Learned estimates of DFT results for possibly hypothetical materials (not first-principles results).

Crystal & Theory & Remark & Work of separation [J/m2] \\
\hline
VB$_2$(10$\bar{1}$2) with a HfN(100) overlayer, coincidence cell 4 & ML-r2SCAN+rVV10 & this method failed a lab check & 3.8 \\
YF$_3$(010) with a SrN$_2$O$_6$(100) overlayer & ML-r2SCAN+rVV10 & this method failed a lab check & 0.4 \\
NiSi(001) with a CuSe$_2$(010) overlayer, coincidence cell 2 & ML-r2SCAN+rVV10 & this method failed a lab check & 1.7 \\
P-31m CaSb2O6(10-11) on Immm Rb2PtS2(001), fit 3 & ML-r2SCAN+rVV10 & this method failed a lab check & 0.6 \\
CoSi(100) with a tetragonal YSi$_2$(001) overlayer, coincidence cell 2 & ML-r2SCAN+rVV10 & this method failed a lab check & 2.9 \\
hexagonal NbN(10$\bar{1}$0) with a KPrS$_2$(10$\bar{1}$4) overlayer & ML-r2SCAN+rVV10 & this method failed a lab check & 0.7 \\
YN(100) with a MgMoO$_4$(010) overlayer & ML-r2SCAN+rVV10 & this method failed a lab check & 0.8 \\
BaZrO$_3$(110) with a HgF$_2$(110) overlayer & ML-r2SCAN+rVV10 & this method failed a lab check & 2.1 \\
CuGaS$_2$(110) with a PdCoO$_2$(01$\bar{1}$2) overlayer & ML-r2SCAN+rVV10 & this method failed a lab check & 0.9 \\
AlF$_3$(11$\bar{2}$0) with a TiSi$_2$(111) [Fddd] overlayer & ML-r2SCAN+rVV10 & this method failed a lab check & 0.4 \\
P63/mmc Sr(10-10) on Cmcm InVO4(001) & ML-r2SCAN+rVV10 & this method failed a lab check & 2.9 \\
R-3m RbPrSe2(10-14) on P63/mmc WSe2(0001) & ML-r2SCAN+rVV10 & this method failed a lab check & 0.3 \\